Machine-learning estimates, not calculations

compound & space group & case & functional & result \\
\hline
sapphire (Al2O3) & - & Fe at an Al site next to Ga replacing an Al atom & ML-estimated HSE06 & binding energy for E_F pinned at mid-gap 0 eV \\
germanium & - & Cu occupying one Ge site paired with the Ni interstitial at nearest-neighbour distance & ML-predicted HSE06 & binding energy (attraction positive) for Cu_Ge(-1) + Ni_i(0) → Cu_Ge–Ni_i(-1) 0.76 eV \\
4H-silicon carbide & P63mc & interstitial vanadium atom next to a tin-for-silicon substitution & ML-estimated hybrid DFT (HSE06) & pairing energy (Sn_Si^{×} + vanadium_i^{••} -> (Sn_Si-vanadium_i)^{••}, > 0 is attractive) 0.16 eV \\
β-Si3N4 & - & P on N's site next to Sn on Si's site & surrogate HSE06 & binding energy of the -2 complex 0.76 eV \\
silicon & - & N_i defect immediately neighbouring Li substituting for Si & estimated HSE06 & binding energy, neutral complex from neutral partners 2.33 eV \\
monoclinic HfO2 & - & Cu on Hf's site next to Lu on Hf's site & estimated HSE06 & energy gain upon Cu_Hf(0) + Lu_Hf(-1) → Cu_Hf–Lu_Hf(-1) 0.63 eV \\
β-Ga2O3 & C2/m & first-neighbour pair formed by a single P atom replacing O and Li substituting for Ga & surrogate HSE06 & pair binding energy (Li_Ga(0) + P_O(+3) → Li_Ga–P_O(+3)) 5.9 eV \\
wurtzite GaN & - & complex of substitutional Hf on the Ga site and B on the Ga sublattice at nearest-neighbour separation & ML-estimated HSE06 & binding energy when E_F lies at the conduction band's bottom 0.16 eV \\